Compound & Space group & System & Theory & Remark & Result \\
\hline
amorphous C29Si31Fe40 at 2.604 g/cm³ & - & - & ML-r²SCAN+rVV10 & a learned potential made the glass & Young's modulus 223 GPa \\
RbPd$_2$Se$_3$ & #166 & rubidium-on-selenium antisite defect & ML-DD-RSH-CAM & further charges may be stable & transition level above valence band (+1/0) 0.8 eV \\
ZnCuSbPd$_8$ & #143 & - & ML-DFT (r2SCAN) & - & plasma frequency 3.6 eV \\
(210) ordered Cd$_{0.8}$Mg$_{0.2}$Te surface & #82 & - & an ML model of the study of adsorption in HSE06 (starting from r²SCAN's structures) & - & adsorption energy of NH3 by HSE06 -0.8 eV \\
tetragonal HfO$_2$(100)/NaRhO$_2$(0001) & - & - & ML-r²SCAN+rVV10 with HSE06 band edges & - & valence offset (film less substrate) -3.0 eV \\
Nb$_2$FeCoIr$_2$Al$_2$ & #115 & - & ML-DFT (r2SCAN) & - & plasma frequency 2.8 eV \\
In$_x$Ga$_{1-x}$Sb (x = 0.25)/InAs$_{1-x}$P$_x$ (x = 0.875) heterojunction on a (001) InAs$_{0.625}$P$_{0.375}$ substrate & - & - & ML-HSE06+SOC & this method failed a lab check & electron barrier from the first layer into the second -0.4 eV \\
ZnO(000$\bar{1}$)/Mg$_2$Y interface & - & - & ML-DFT (r2SCAN) & - & interface energy -7.0 J/m² \\
V(110) on a KCl(001) substrate & - & - & ML-r²SCAN+rVV10 & this method failed a lab check & work of separation 0.5 J/m² \\
AlCrSe3 & Cmc21 & (110) surface, from the bulk band edges & ML-r²SCAN+rVV10 & - & ionization potential 5.8 eV \\
Ba$_9$InB$_2$N$_9$ & #1 & - & ML-DFT (r2SCAN) & - & energy of formation -0.8 eV per atom \\
RbLa2Br7 & Cmmm & - & ML-r²SCAN+rVV10 & - & predicted band gap 3.5 eV \\
C$_{38}$H$_8$F$_{20}$Mo$_2$N$_2$O$_8$ & #2 & - & ML-r²SCAN+rVV10 & - & mean electron mass 6 electron masses \\
amorphous Si$_{0.63}$Al$_{0.2}$La$_{0.17}$O$_{1.21}$N$_{0.403}$ & - & - & ML-DFT (r2SCAN) & a learned potential made the glass & formation energy -2.6 eV/atom \\
Ca$_2$Mg$_5$In$_{18}$Ni$_{15}$Sn$_{15}$ & #156 & - & ML-DFT (r2SCAN) & - & plasma frequency 3.8 eV \\
CoAl(110) on a MgTiO$_3$(10$\bar{1}$4) substrate & - & - & ML-r²SCAN+rVV10 with HSE06 band edges & - & electron barrier 1.1 eV \\
amorphous 56Al$_2$O$_3$–35La$_2$O$_3$–9Ta$_2$O$_5$ (mol%) & - & - & an ML model of a learned potential & - & density 4.9 g/cm³ \\
Tl2Hg3Br8 & C2/m & - & ML-r²SCAN+U+rVV10 & - & hole mass 1.7 m_e \\
crystalline AuMo/Al$_2$O$_3$ & - & - & ML-DFT (r2SCAN) & a learned potential made the glass & unrelaxed work of separation 1.5 J/m² \\
(001) orthorhombic La$_2$TiO$_5$ surface & - & from the bulk band edges & ML-DFT (r2SCAN) & - & ionization potential 5.4 eV \\
KCeNiS3 & Cmcm & (130) surface & ML-DFT (r2SCAN) & - & surface energy 0.4 J/m² \\
amorphous Ge$_{12}$Se$_{11}$Te$_{34}$S$_{43}$ & - & - & ML-hybrid DFT (HSE06) & a learned potential made the glass & predicted gap without tail states 1.9 eV \\
alpha-tantalum metal & - & isolated Te impurity & ML-DFT (r2SCAN) & - & heat of solution from its element 0.2 eV \\
AgBaF$_3$ & #62 & - & ML-r²SCAN+U & - & hole mass 5 m_e \\